Task: estimate the ML model of the study of a defect (r2SCAN, against HSE06's band edges) result for interstitial Li in Be2Si2AsP3 (C2) (remark: further charges may be stable).
Answer: defect formation energy at mid-gap under the most favorable growth conditions 0.9 eV

Q: What does ML-r2SCAN+rVV10 with HSE06 band edges give for a missing mercury atom in CdHgS2 (P1) (at the allowed chemical potentials that minimize its formation energy) (remark: further charges may be stable)?
A: The E_form (EF at midgap) is 1.7 eV.

Task: estimate the ML-r2SCAN+rVV10 with HSE06 band edges result for chromium incorporated on the zinc sublattice in HgSTe2Zn2 (Cmc21) (at the allowed chemical potentials that minimize its formation energy) (remark: further charges may be stable).
Answer: E_form (EF at midgap) 1.1 eV

Q: What does an ML model of the study of a defect (r2SCAN, against HSE06's band edges) give for hydrogen in an interstitial position in Al3GaN4 (I-42m) (remark: further charges may be stable)?
A: The defect formation energy at mid-gap under the most favorable growth conditions is 2.1 eV.

Q: What does ML-r2SCAN with HSE06 band edges give for sulfur incorporated on the selenium sublattice in GaInSe2 (R3m) (at the allowed chemical potentials that minimize its formation energy) (remark: further charges may be stable)?
A: The E_form (EF at midgap) is 0.1 eV.

Task: estimate the ML-r2SCAN with HSE06 band edges result for strontium incorporated on the silver sublattice in kesterite Ag2GeSe4Zn (at the allowed chemical potentials that minimize its formation energy) (remark: further charges may be stable).
Answer: E_form (EF at midgap) 1.1 eV

Q: What does ML-r2SCAN+rVV10 with HSE06 band edges give for S vacancy in Ba3Mg4PbS8 (Pna21) (in the growth that favours it most) (remark: further charges may be stable)?
A: The E_form (EF at midgap) is 1.9 eV.

Q: What does ML-r2SCAN with HSE06 band edges give for an oxygen self-interstitial in Al2GeO5 (Pnma) (at the allowed chemical potentials that minimize its formation energy) (remark: further charges may be stable)?
A: The E_form (EF at midgap) is 3.2 eV.

Q: What does ML-r2SCAN with HSE06 band edges give for a missing zinc atom in CuInS4Zn2 (I-42m) (at the allowed chemical potentials that minimize its formation energy) (remark: further charges may be stable)?
A: The E_form (EF at midgap) is 0.9 eV.

Task: estimate the ML-r2SCAN with HSE06 band edges result for a missing mercury atom in CeHgO3Rb (Cmmm) (at the allowed chemical potentials that minimize its formation energy) (remark: further charges may be stable).
Answer: E_form (EF at midgap) 1.2 eV

Q: What does an ML model of the study of a defect (r2SCAN+rVV10, against HSE06's band edges) give for zinc in an interstitial position in gallium(II) sulfide (P63/mmc) (remark: further charges may be stable)?
A: The defect formation energy at mid-gap under the most favorable growth conditions is 2.1 eV.

Q: What does ML-r2SCAN with HSE06 band edges give for a missing sulfur atom in BrSTb (P4/nmm) (at the allowed chemical potentials that minimize its formation energy) (remark: further charges may be stable)?
A: The E_form (EF at midgap) is -0.7 eV.

Q: What does an ML model of the study of a defect (r2SCAN, against HSE06's band edges) give for hydrogen in an interstitial position in GeO4Si (P3121) (remark: further charges may be stable)?
A: The defect formation energy at mid-gap under the most favorable growth conditions is 0.9 eV.

Task: estimate the ML-r2SCAN with HSE06 band edges result for hydrogen in an interstitial position in AgPS4Zn (P21/c) (at the allowed chemical potentials that minimize its formation energy) (remark: further charges may be stable).
Answer: E_form (EF at midgap) 1.7 eV

Task: estimate the ML-r2SCAN with HSE06 band edges result for germanium incorporated on the oxygen sublattice in EuLu2O4 (Pnma) (at the allowed chemical potentials that minimize its formation energy) (remark: further charges may be stable).
Answer: E_form (EF at midgap) 4.2 eV

Task: estimate the ML-r2SCAN with HSE06 band edges result for oxygen incorporated on the selenium sublattice in AlGa3Ge4Se4 (Imm2) (at the allowed chemical potentials that minimize its formation energy) (remark: further charges may be stable).
Answer: E_form (EF at midgap) 2.2 eV

Task: estimate the ML-r2SCAN with HSE06 band edges result for a zinc-on-sulfur antisite in CaS7VZn5 (P1) (at the allowed chemical potentials that minimize its formation energy) (remark: further charges may be stable).
Answer: E_form (EF at midgap) 2.7 eV

Q: What does ML-r2SCAN with HSE06 band edges give for nitrogen in an interstitial position in Hf2In2Se14TeZr4 (I212121) (at the allowed chemical potentials that minimize its formation energy) (remark: further charges may be stable)?
A: The E_form (EF at midgap) is 2.4 eV.

Task: estimate the ML-r2SCAN+rVV10 with HSE06 band edges result for Co on W's site in W3Se5S5 (P4/mbm) (in the growth that favours it most) (remark: further charges may be stable).
Answer: E_form (EF at midgap) 1.9 eV

Task: estimate the ML-r2SCAN with HSE06 band edges result for O vacancy in RbH2PO2 (Pnma) (in the growth that favours it most) (remark: further charges may be stable).
Answer: E_form (EF at midgap) 1.0 eV

Task: estimate the ML-r2SCAN with HSE06 band edges result for a missing oxygen atom in BrLiO4 (I-4) (at the allowed chemical potentials that minimize its formation energy) (remark: further charges may be stable).
Answer: E_form (EF at midgap) 0.8 eV

Task: estimate the ML-r2SCAN+rVV10 with HSE06 band edges result for Na on Li's site in LiBaAs (P-6m2) (in the growth that favours it most) (remark: further charges may be stable).
Answer: E_form (EF at midgap) 0.3 eV

Task: estimate the ML-r2SCAN with HSE06 band edges result for a bismuth-on-cesium antisite in Al4Bi4Cs2O13 (P1) (at the allowed chemical potentials that minimize its formation energy) (remark: further charges may be stable).
Answer: E_form (EF at midgap) 0.8 eV

Task: estimate the ML-r2SCAN+rVV10 with HSE06 band edges result for C on As's site in CaAs (P-62m) (in the growth that favours it most) (remark: further charges may be stable).
Answer: E_form (EF at midgap) 3.6 eV

Task: estimate the ML-r2SCAN with HSE06 band edges result for a missing sodium atom in Na3Ni2O6Ru (P-1) (at the allowed chemical potentials that minimize its formation energy) (remark: further charges may be stable).
Answer: E_form (EF at midgap) 0.6 eV

Q: What does ML-r2SCAN with HSE06 band edges give for an oxygen self-interstitial in Al4BaO8Pb (Pmn21) (at the allowed chemical potentials that minimize its formation energy) (remark: further charges may be stable)?
A: The E_form (EF at midgap) is 2.0 eV.

Q: What does an ML model of the study of a defect (r2SCAN, against HSE06's band edges, with one trapped carrier's self-interaction removed) give for interstitial Ni in SbAsO3 (P63/m) (remark: further charges may be stable)?
A: The defect formation energy at mid-gap under the most favorable growth conditions is 2.3 eV.

Q: What does an ML model of the study of a defect (r2SCAN, against HSE06's band edges) give for lithium in an interstitial position in silicon disulfide (I-42d) (remark: further charges may be stable)?
A: The defect formation energy at mid-gap under the most favorable growth conditions is 0.3 eV.

Task: estimate the ML-r2SCAN with HSE06 band edges result for W on Ta's site in Sr3Ta6Si4O26 (P-62m) (in the growth that favours it most) (remark: further charges may be stable).
Answer: E_form (EF at midgap) -0.7 eV

Q: What does ML-r2SCAN with HSE06 band edges give for nitrogen in an interstitial position in magnesium carbonate (R-3c) (at the allowed chemical potentials that minimize its formation energy) (remark: further charges may be stable)?
A: The E_form (EF at midgap) is 6.3 eV.

Task: estimate the ML-r2SCAN+rVV10 with HSE06 band edges result for lanthanum incorporated on the mercury sublattice in Hg2MgSe3 (Imm2) (at the allowed chemical potentials that minimize its formation energy) (remark: further charges may be stable).
Answer: E_form (EF at midgap) 0.9 eV

Task: estimate the ML-r2SCAN+rVV10 with HSE06 band edges result for hydrogen in an interstitial position in InNaSe2 (R-3m) (at the allowed chemical potentials that minimize its formation energy) (remark: further charges may be stable).
Answer: E_form (EF at midgap) 1.4 eV